# Properties predicted by machine learning

At the ML-r²SCAN level, a neutral vacant S site (Va(S)) in NbBiSrBaS6 in F-43m (S-rich) shows a formation energy of 1.08 eV.
At the ML-r²SCAN level, a Tc3Ba/amorphous ZrO2 gate stack (remark: a learned potential made the glass) shows a unrelaxed work of separation of 2.30 J/m².
According to ML-HSE06 + spin-orbit coupling, the AlGaAs (Al content 87.5%)/AlAsP (P content 50%) interface, strained to Zn0.4375Mg0.5625S (110) (remark: this method failed a lab check) has a hole barrier from the first layer into the second of 0.41 eV.
According to ML-r²SCAN, Al2Pd3La2 in Cmcm has a bulk modulus of 91 GPa.
At the ML-r²SCAN+rVV10 with HSE06 band edges level, 1L SnO supported on Ti(0001) (remark: this method failed a lab check) shows an electron barrier of 1.63 eV.
According to ML-r²SCAN, NiSc6Zr6S5 in P-62m has a formation energy of -1.18 eV per atom.
At the ML-r²SCAN+rVV10 level, cerium disulfide (CeS2) in P-3m1 shows a bulk modulus of 31.7 GPa.
According to ML-HSE06 + spin-orbit coupling, Sb2TeS2 in R3m has a hole mass of 0.39 m_e.
According to ML-r²SCAN, the VTa3O8 (100) surface in Cm has a surface energy of 0.92 J/m².
According to ML-HSE06, Cl on S's site in Ca2P2S6 in P21/c (remark: further charges may be stable) has a transition level above valence band (+1/0) of 2.15 eV.
According to ML-r²SCAN, an amorphous SiO2/HfO2 gate stack with 50% Sc–50% Ra oxide dipole layer (remark: a learned potential made the glass; this method failed a lab check; the HfO2 is largely crystalline) has a threshold shift of -0.690 V.
At the ML-HSE06 level, Al2H2SO3 in P4mm shows an electronic permittivity of 3.03.